Learned estimates of DFT results.

Compound & Space group & Functional & Bulk modulus B_0 [GPa] \\
\hline
BiPd6Tl & P4/mmm & ML-r2SCAN & 147 \\
CsDy2CuO4 & P-3m1, trigonal & ML-r2SCAN+U & 100 \\
Ti4CoSn & P4/mcc & ML-r2SCAN & 123 \\
Er2MgTiTl2 & Fmm2, orthorhombic & ML-r2SCAN & 67 \\
Sr4Ca2La3YRu2O16 & P63mc, hexagonal & ML-r2SCAN & 116 \\
FeNi2P5W3 & Fmmm, orthorhombic & ML-r2SCAN & 217 \\
UTlP2S6O2 & I4/mmm, tetragonal & ML-r2SCAN+U & 20.9 \\
CaSc2SiS2 & Cmcm, orthorhombic & ML-r2SCAN & 81 \\